{"compound": "PaMnInC", "space_group": "#164", "system": "(101̄0)-oriented surface", "method": "ML-PBEsol", "γ_surf [J/m^2]": 1.56}
{"compound": "Y₆Zr₂C₇", "space_group": "#12", "system": "(111)-oriented surface", "method": "ML-r2SCAN", "γ_surf [J/m^2]": 1.22}
{"compound": "Sm₄TaNbAu₂", "space_group": "#38", "system": "(011)-oriented surface", "method": "ML-r2SCAN", "γ_surf [J/m^2]": 1.12}
{"compound": "CrHfFeO₆", "space_group": "#14", "system": "(100)-oriented surface", "method": "ML-r²SCAN+U", "γ_surf [J/m^2]": 0.95}
{"compound": "CdHg(NH₂)F₃", "space_group": "#36", "system": "(111)-oriented surface", "method": "ML-r2SCAN", "γ_surf [J/m^2]": 0.31}
{"compound": "Ta₅Ge", "space_group": "#6", "system": "(001)-oriented surface", "method": "ML-r2SCAN", "γ_surf [J/m^2]": 2.30}
{"compound": "AgAs₆S₈", "space_group": "#148", "system": "(101̄1)-oriented surface", "method": "ML-r2SCAN", "γ_surf [J/m^2]": 0.12}
{"compound": "HfTaN₂", "space_group": "#194", "system": "(202̄1)-oriented surface", "method": "ML-r2SCAN", "γ_surf [J/m^2]": 1.82}
{"compound": "BaMgTiTe₄", "space_group": "#82", "system": "(100)-oriented surface", "method": "ML-r2SCAN", "γ_surf [J/m^2]": 0.22}
{"compound": "Zr21ZnSn2", "space_group": "P4/mmm", "system": "(212) surface", "method": "ML-r2SCAN", "γ_surf [J/m^2]": 1.72}
{"compound": "YMgZn₁₀", "space_group": "#160", "system": "(101̄7)-oriented surface", "method": "ML-r2SCAN", "γ_surf [J/m^2]": 1.12}
{"compound": "HfTi₄N₄", "space_group": "#87", "system": "(121)-oriented surface", "method": "ML-r2SCAN", "γ_surf [J/m^2]": 1.72}
{"compound": "MnSiSnN3", "space_group": "P3m1", "system": "(0001) surface", "method": "ML-r²SCAN+rVV10", "γ_surf [J/m^2]": 0.23}
{"compound": "Mg₁₅NbGe₁₆O₄₈", "space_group": "#8", "system": "(111)-oriented surface", "method": "ML-r2SCAN", "γ_surf [J/m^2]": 1.05}
{"compound": "Ca₂La₆Sb₄Te₃S", "space_group": "#160", "system": "(0001)-oriented surface", "method": "ML-r2SCAN", "γ_surf [J/m^2]": 0.73}
{"compound": "Au₆Hg₂Ge", "space_group": "#65", "system": "(110)-oriented surface", "method": "ML-r2SCAN", "γ_surf [J/m^2]": 0.55}
{"compound": "CuSb₂Te", "space_group": "#166", "system": "(011̄5)-oriented surface", "method": "ML-r²SCAN+rVV10", "γ_surf [J/m^2]": 0.44}
{"compound": "PmEr35Cu3Pd14Au7", "space_group": "P4/ncc", "system": "(001) surface", "method": "ML-r2SCAN", "γ_surf [J/m^2]": 1.15}
{"compound": "V₁₂Ga₃C₈", "space_group": "#193", "system": "(0001)-oriented surface", "method": "ML-r2SCAN", "γ_surf [J/m^2]": 2.33}
{"compound": "BaPb₂F₆", "space_group": "#189", "system": "(112̄1)-oriented surface", "method": "ML-r²SCAN+rVV10", "γ_surf [J/m^2]": 0.53}
{"compound": "Hf₃Ga₂", "space_group": "#136", "system": "(100)-oriented surface", "method": "ML-r2SCAN", "γ_surf [J/m^2]": 2.04}
{"compound": "Ni3Si", "space_group": "Pm-3m", "system": "(110) surface", "method": "ML-r2SCAN", "γ_surf [J/m^2]": 2.51}
{"compound": "Ca₃Sn₂PtS₆", "space_group": "#164", "system": "(011̄3)-oriented surface", "method": "ML-r²SCAN+rVV10", "γ_surf [J/m^2]": 0.57}
{"compound": "Ni₆IrZn", "space_group": "#225", "system": "(100)-oriented surface", "method": "ML-r2SCAN", "γ_surf [J/m^2]": 2.40}